Compound, Symmetry, Theory, Cohesive energy including spin-orbit coupling [eV/atom]
Bi2(WO4)3, R-3c, ML-r²SCAN, 5.5
Ac2IrPdP2, Cm, ML-r²SCAN, 5.3
VMoMn14, P4/mmm, ML-r²SCAN, 3.5
La2 Pd9 Sc1, P63/mmc, ML-r²SCAN, 4.9
Al1 Ga1 La1 Pd2, P42mc, ML-r²SCAN, 4.6
Cu1 Mg1 Th1 Zn1, F-43m, ML-r²SCAN, 3.3
Eu1 O6 Pd1 Te1, P312, ML-r²SCAN, 4.3
Br6 Na2 Tc1, P21/c, ML-r2SCAN+rVV10, 3.0
O4 Te1 Ti5, P4/mmm, ML-r²SCAN, 5.9
Ba1 Bi4 Ca1 Cd2, P2/m, ML-r2SCAN+rVV10, 2.4
Ag1 Cs1 I6 Pt1, P312, ML-r2SCAN+rVV10, 2.3
Sr3Pd2Ni, Cmmm, ML-r²SCAN, 3.3
Co4 Rb1 S8 Tl1, Cc, ML-r²SCAN, 3.7
ordered Si0.5Ge0.5W, P1, ML-r²SCAN, 6.0
Bi1 Cu1 S3 Sr1, Pnma, ML-r²SCAN, 3.7
Hf6Nb5Al, Immm, ML-r²SCAN, 6.0